ML-HSE gives Li3ScSb2O6 (P2_1/c) a high-frequency dielectric constant ε∞ of 3.92.
ML-r²SCAN+rVV10 with HSE06 band edges predicts that monolayer α-In2Se3 (octahedral In down) on Cd(10-10) (remark: this method failed a lab check) has an electron Schottky barrier of -0.53 eV.
ML-HSE predicts that (NH4)2LiCrF6 (Fm-3m) has a high-frequency dielectric constant ε∞ of 2.17.
ML-r²SCAN+rVV10 gives Sn4TiHf3Se16 (Immm) (remark: without LO-TO splitting) a highest optical phonon frequency at Γ of 261 cm⁻¹.
ML-r²SCAN+rVV10 gives C12H14AgF6N6I (C2/c) an effective mass of a hole (m*h) of 7.3 mₑ.
an ML model of a dielectric-dependent hybrid+SOC gives the BaxPb1−xZrO3 (x = 0.5)–CaZrO3 heterointerface on LaInO3(001) (remark: this method failed a lab check) a conduction-band offset (second layer minus the first layer) of 0.84 eV.
ML-r²SCAN gives Ag2Ni3CuGa3 (P-43m) a predicted energy band gap of 0.00 eV.
ML-HSE06 with spin-orbit coupling where it matters, averaged at 300 K, over all directions predicts that CuLaTe2 (P2_1/c) has an average hole effective mass (HSE06) of 0.39 mₑ.
ML-r²SCAN+rVV10 gives CaRa4Ba3O16 (Cmcm) (temperature: 300) an isotope-pure κph at T = 300 K, averaged over directions (BTE, r2SCAN) of 1.66 W/mK.
ML-r²SCAN+rVV10 predicts that the Im-3m Na(110)/R-3m Pt3Te4(0001) interface (remark: this method failed a lab check) has a work of separation of 1.00 J m-2.
ML-r²SCAN+rVV10 with HSE06 band edges predicts that Te vacancy in MgIn4P4Te (R3m) (in the growth that favours it most) (remark: further charges may be stable) has a defect formation enthalpy with the Fermi energy at midgap of 0.94 eV.
ML-r²SCAN predicts that a neutral oxygen vacancy defect (v(O)) in InB3O6 (Ibam) (O-rich limit) has a formation energy of 5.17 eV.
ML-r²SCAN+rVV10 with HSE06 band edges predicts that Bi(0001) on Zr-ended SrZrO3(101) (orthorhombic perovskite structure) has an electron Schottky barrier of 2.61 eV.
ML-r²SCAN and HSE06 predicts that Ti2KCs5O7 (Pc) has a static k value of 10.2.
ML-r²SCAN+rVV10 gives ML GaTe contacted by NiSi2(111) a rigid work of separation of 0.31 J m-2.
ML-r²SCAN+rVV10 gives the Be4As2S (100) surface (P4_2/nmc) a γ_surf of 0.78 J m-2.
ML-r²SCAN predicts that Cu with Te in solid solution (900 K) has a free energy of solute segregation to grain boundaries of -0.91 eV.
ML-HSE06+SOC gives Si0.34375Ge0.65625/Si on Ge(110) (remark: this method failed a lab check) a valence-band offset (first layer minus the second layer) of 0.35 eV.
ML-r²SCAN predicts that amorphous Zn0.43Si0.42Ge0.15O1.57 (remark: a learned potential made the glass) has a total dielectric constant (electronic + ionic) of 7.46.
ML-r²SCAN+rVV10 gives the SnIrTh2 (10-1) surface (P2_1/m) an E_vac − EF of 3.37 eV.
ML-r²SCAN+U gives a neutral bromine vacancy defect (v(Br)) in In2Ca3Br7 (Cmc2_1) (Br-rich limit) a formation energy of 3.21 eV.
ML-r²SCAN gives the Cu2BaP2 (101) surface (I4/mmm) an E_vac − EF of 4.38 eV.
an ML model of a learned potential gives amorphous Si80Sc12Ti8 oxynitride with 15% N a mass density of 2.54 g/cm³.
ML-HSE06+SOC predicts that the In0.75Al0.1875Ga0.0625As0.75Sb0.25–ZnTe heterointerface on InAs(110) (remark: this method failed a lab check) has a conduction-band offset (second layer minus the first layer) of 1.27 eV.